Surrogate-model predictions

| Compound | Symmetry | System | Theory | Remark | Result |
|---|---|---|---|---|---|
| wurtzite AlN | - | defect pair of a Li interstitial and a vanadium interstitial | estimated HSE06 | - | binding energy (positive if they attract) (Fermi level at the valence band's top) -1.18 eV |
| c-Si | - | defect pair of a substitutional Pt atom and a Cr interstitial | ML-estimated HSE06 | - | binding energy (positive if they attract) (Fermi level at the conduction band's bottom) 1.32 eV |
| SiC | P63mc | Fe migration by the vacancy mechanism, 4H, on Si's site, paired with a vacancy of Si, charge +2 | estimated r2SCAN | - | migration barrier 5.62 eV |
| rutile GeO2 | - | defect pair of substitutional N on the O site and substitutional S on the O site | ML-predicted HSE06 | shallow levels aren't counted | transition level above valence band (+4/+3) 0.28 eV |
| baddeleyite-type HfO2 | - | defect pair of substitutional Mg on the Hf site and a vanadium interstitial | estimated HSE06 | - | binding energy (positive if they attract) (between neutral defects) 6.48 eV |
| cubic GaAs | - | defect pair of substitutional O on the As site and a Li interstitial | ML-predicted HSE06 | - | binding energy (positive if they attract) (O_As(+1) + Li_i(+1) → O_As–Li_i(+2)) -0.14 eV |
| α-quartz SiO2 | P3221 | As on Si's site next to Cu on Si's site | surrogate HSE06 | - | binding energy (positive if they attract) (between neutral defects) 4.35 eV |
| wurtzite ZnO | - | defect pair of substitutional Al on the Zn site and substitutional Zr on the Zn site | estimated HSE06 | - | binding energy (positive if they attract) (Al_Zn(+1) + Zr_Zn(+2) → Al_Zn–Zr_Zn(+3)) -0.87 eV |
| alpha-Al2O3 | R-3c | Be on Al's site next to F on O's site | ML-predicted HSE06 | - | binding energy (positive if they attract) (Be_Al(0) + F_O(+1) → Be_Al–F_O(+1)) 0.49 eV |
| monoclinic ZnGaInO4 | P2/m | interstitial S (S_{i}) diffusion, ordered crystalline, doubly negative | ML-r2SCAN | - | migration barrier 1.13 eV |
| GaN | P63mc | Te migration by the interstitial mechanism, wurtzite, charge +4 | ML-estimated r2SCAN | - | migration barrier 1.76 eV |
| Ge-I | - | defect pair of a substitutional K atom and a substitutional Mg atom | ML-estimated HSE06 | - | binding energy (positive if they attract) (K_Ge(0) + Mg_Ge(-2) → K_Ge–Mg_Ge(-2)) 0.94 eV |
| c-In2O3 | - | defect pair of substitutional Mo on the In site and the O vacancy | ML-estimated HSE06 | - | binding energy (positive if they attract) (Mo_In(+2) + v_O(+2) → Mo_In–v_O(+4)) -1.27 eV |
| 2H-MoS2 | P63/mmc | defect pair of substitutional Al on the Mo site and a Fe interstitial | ML-predicted HSE06 | shallow levels aren't counted | transition level above valence band (0/-1) 0.14 eV |
| Y2O3 | Ia-3 | S migration by the interstitial mechanism, bixbyite, charge -2 | estimated r2SCAN | - | migration barrier 1.61 eV |
| BN | F-43m | interstitial H next to interstitial Li | ML-estimated HSE06 | - | binding energy (positive if they attract) (between neutral defects) 3.8 eV |
| hafnon (HfSiO4) | - | defect pair of substitutional Be on the Si site and substitutional Zn on the Hf site | ML-estimated HSE06 | shallow levels aren't counted | transition level above valence band (+1/0) 0.42 eV |
| TiO2 | I41/amd | Fe migration by the interstitial mechanism, anatase, charge +2 | surrogate HSE06 | - | migration barrier 0.83 eV |
| monoclinic ZrO2 | P21/c | In on Zr's site next to interstitial Cu | ML-estimated HSE06 | shallow levels aren't counted | transition level above valence band (+1/0) 2.67 eV |
| rhombohedral AlLaO3 | R-3c | interstitial Br (Br_{i}) diffusion, rhombohedral, singly positive | ML-estimated r2SCAN | - | migration barrier 1.56 eV |
| Ga2O3 | C2/m | Ba migration by the interstitial mechanism, β-phase, charge +2 | ML-predicted HSE06 | - | migration barrier 1.06 eV |
| cubic BAs | - | defect pair of substitutional Hf on the B site and substitutional N on the As site | ML-estimated HSE06 | shallow levels aren't counted | transition level above valence band (0/-1) 1.68 eV |